Machine-learning estimates, not calculations

compound & functional & remark & ideal work of separation [J/m^2] \\
\hline
hexagonal Co(0001)/ZrSi2(021) & ML-predicted r2SCAN+rVV10 & - & 3.49 \\
Cd(0001)/PbF2(110) interface & ML-predicted r2SCAN+rVV10 & this method failed a lab check: a work of adhesion's change between two substrates & 0.36 \\
TaB(010)/CoSn(10-10) & ML-predicted r2SCAN+rVV10 & - & 4.22 \\
Al(111)/Ni2Ge(001) & ML-predicted r2SCAN+rVV10 & - & 3.85 \\
Be(0001)/WP2(111) & ML-predicted r2SCAN+rVV10 & - & 2.49 \\
ScS(100)/In2O3(100) & ML-predicted r2SCAN+rVV10 & this method failed a lab check: work of separation & 1.27 \\
TaP(001)/GaPO4(10-12) & ML-predicted r2SCAN+rVV10 & this method failed a lab check: work of separation & 3.25 \\
Y2Ge2O7(001)/SrZrN2(10-14) & ML-predicted r2SCAN+rVV10 & - & 1.27 \\